Estimated by a model fitted to DFT

ML-predicted r2SCAN+rVV10 predicts that Fm-3m YH2(111) on I4/mcm KInTe2(211) (remark: this method failed a lab check: work of separation) has a work of separation (WoS) of 0.92 J/m2.

ML-predicted r2SCAN+rVV10 gives trigonal Co2AlSi2 (01-11)/orthorhombic lead(II) oxide (100) (remark: this method failed a lab check: work of separation) a work of separation (WoS) of 0.41 J/m2.

ML-predicted r2SCAN+rVV10 predicts that hcp osmium (0001)/α-Pt2Si (101) has a work of separation (WoS) of 3.52 J/m2.

ML-predicted r2SCAN+rVV10 gives I41/a BaWO4(001) on Pnma LaAsTe(101) a work of separation (WoS) of 0.55 J/m2.

ML-predicted r2SCAN+rVV10 predicts that fcc aluminum (111)/orthorhombic Cu2SnTe3 (101) has a work of separation (WoS) of 1.1 J/m2.

ML-predicted r2SCAN+rVV10 gives magnesium tungstate (−111) with a CuZn (110) overlayer (remark: this method failed a lab check: a work of adhesion's change between two substrates) an interfacial cleavage energy of 0.74 J/m2.

ML-predicted r2SCAN+rVV10 gives β-W (100)/δ-Ni2Si (001) a work of separation (WoS) of 5.12 J/m2.

ML-predicted r2SCAN+rVV10 predicts that Cmce Ga(001) on Pm-3n Nb3Sn(100) has a work of separation (WoS) of 3.24 J/m2.

ML-predicted r2SCAN+rVV10 gives tetragonal V8N (100)/hexagonal pentatitanium trisilicide (10-10) a work of separation (WoS) of 5.35 J/m2.

ML-predicted r2SCAN+rVV10 gives L12 trinickel silicide (111)/palmierite-type strontium orthovanadate (0001) (remark: this method failed a lab check: work of separation) a work of separation (WoS) of 0.61 J/m2.

ML-predicted r2SCAN+rVV10 gives Ga(010) on Ta2Si(101) (CuAl2 structure) (remark: this method has passed no lab check, and failed one on pairs that react) an interfacial cleavage energy of 3.06 J/m2.

ML-predicted r2SCAN+rVV10 gives rhombohedral arsenic (0001)/bcc sodium (111) a work of separation (WoS) of 0.78 J/m2.

ML-predicted r2SCAN+rVV10 predicts that P63/mmc LiO(10-10) on Pnma CaSc2O4(100) has a work of separation (WoS) of 1.04 J/m2.

ML-predicted r2SCAN+rVV10 predicts that rhombohedral Pt2Te3 (0001)/rhombohedral bismuth (01-15) has a work of separation (WoS) of 0.34 J/m2.

ML-predicted r2SCAN+rVV10 predicts that trigonal Co2AlSi2 (01-11)/cubic calcium sulfide (100) (remark: this method failed a lab check: work of separation) has a work of separation (WoS) of 0.67 J/m2.

ML-predicted r2SCAN+rVV10 gives tetragonal BaNb4O6 (001)/cubic silver hexafluoroantimonate (100) (remark: this method failed a lab check: work of separation) a work of separation (WoS) of 1.61 J/m2.